ML-DFT (r2SCAN) gives Nb2OW4Cl10 (space group P31) a r2SCAN-calculated gap in the absence of spin-orbit effects of 1.37 eV. ML-DFT (r2SCAN) predicts that YScO2Te (space group P21/m) has a r2SCAN-calculated gap in the absence of spin-orbit effects of 1.65 eV. ML-DFT (r2SCAN) predicts that K4Ca2SnGe (space group Amm2) has a r2SCAN-calculated gap in the absence of spin-orbit effects of 0.46 eV. ML-DFT (r2SCAN) gives Mg6NbAlIn2O13 (space group Pm) a r2SCAN-calculated gap in the absence of spin-orbit effects of 3.26 eV. ML-DFT (r2SCAN) gives CaAl2Te4 (space group I422) a r2SCAN-calculated gap in the absence of spin-orbit effects of 1.70 eV. ML-DFT (r2SCAN) gives Si3As2O9 (space group P63/m) a r2SCAN-calculated gap in the absence of spin-orbit effects of 5.28 eV. ML-DFT (r2SCAN) gives CaLa2Te4 (space group I-42d) a r2SCAN-calculated gap in the absence of spin-orbit effects of 1.58 eV. ML-DFT (r2SCAN) predicts that K3NbCsP3 (space group R3m) has a r2SCAN-calculated gap in the absence of spin-orbit effects of 1.38 eV. ML-DFT (r2SCAN) predicts that CsRb2CdCl5 (space group Immm) has a r2SCAN-calculated gap in the absence of spin-orbit effects of 4.07 eV. ML-DFT (r2SCAN) gives Sn2SClF (space group Cmme) a r2SCAN-calculated gap in the absence of spin-orbit effects of 1.59 eV. ML-DFT (r2SCAN) gives C9H13PO4 (space group P21) a r2SCAN-calculated gap in the absence of spin-orbit effects of 4.47 eV. ML-DFT (r2SCAN) predicts that SnSrAs2 (space group I-42d) has a r2SCAN-calculated gap in the absence of spin-orbit effects of 0.67 eV. ML-DFT (r2SCAN) predicts that C12H13N3O2Ru (space group P-1) has a r2SCAN-calculated gap in the absence of spin-orbit effects of 2.47 eV. ML-DFT (r2SCAN) predicts that C6H4N10S2Zn (space group C2/c) has a r2SCAN-calculated gap in the absence of spin-orbit effects of 2.87 eV. ML-DFT (r2SCAN) gives NaVF6 (space group R-3) a r2SCAN-calculated gap in the absence of spin-orbit effects of 3.68 eV. ML-DFT (r2SCAN) predicts that SrCa2Br2F4 (space group I4/mmm) has a r2SCAN-calculated gap in the absence of spin-orbit effects of 5.77 eV. ML-DFT (r2SCAN) gives K5TaO5 (space group C2) a r2SCAN-calculated gap in the absence of spin-orbit effects of 2.81 eV. ML-DFT (r2SCAN) gives LiBr (space group Fm-3m) a r2SCAN-calculated gap in the absence of spin-orbit effects of 5.89 eV. ML-DFT (r2SCAN) gives Li6NICl2 (space group C2/m) a r2SCAN-calculated gap in the absence of spin-orbit effects of 2.98 eV. ML-DFT (r2SCAN) gives Nb2Ni3Se8 (space group Pbam) a r2SCAN-calculated gap in the absence of spin-orbit effects of 0.43 eV. ML-DFT (r2SCAN) gives α-C2H2O4 a r2SCAN-calculated gap in the absence of spin-orbit effects of 3.69 eV. ML-DFT (r2SCAN) predicts that RaNiSc2S4 (space group Cmcm) has a r2SCAN-calculated gap in the absence of spin-orbit effects of 0.22 eV. ML-DFT (r2SCAN) predicts that NaCa21Si9Ag2O36F9 (space group P31c) has a r2SCAN-calculated gap in the absence of spin-orbit effects of 3.39 eV. ML-DFT (r2SCAN) gives Ca8V3P9O38 (space group P-1) a r2SCAN-calculated gap in the absence of spin-orbit effects of 1.77 eV. ML-DFT (r2SCAN) gives Pb4SrF10 (space group R-3m) a r2SCAN-calculated gap in the absence of spin-orbit effects of 4.93 eV. ML-DFT (r2SCAN) gives CaZn2BeO4 (space group I-42m) a r2SCAN-calculated gap in the absence of spin-orbit effects of 2.67 eV. ML-DFT (r2SCAN) predicts that InAgGe2Bi4P2Se14 (space group Cmme) has a r2SCAN-calculated gap in the absence of spin-orbit effects of 0.76 eV. ML-DFT (r2SCAN) gives C4H8Cl2Se (space group C2) a r2SCAN-calculated gap in the absence of spin-orbit effects of 3.31 eV. ML-DFT (r2SCAN) predicts that Cs2AgLaI6 (space group Fm-3m) has a r2SCAN-calculated gap in the absence of spin-orbit effects of 3.08 eV. ML-DFT (r2SCAN) gives SrSe3 (space group P-421m) a r2SCAN-calculated gap in the absence of spin-orbit effects of 1.35 eV. ML-DFT (r2SCAN) gives C8H20Os3NPd (space group Immm) a r2SCAN-calculated gap in the absence of spin-orbit effects of 0.86 eV. ML-DFT (r2SCAN) gives CdGa4S7 (space group C2) a r2SCAN-calculated gap in the absence of spin-orbit effects of 2.58 eV.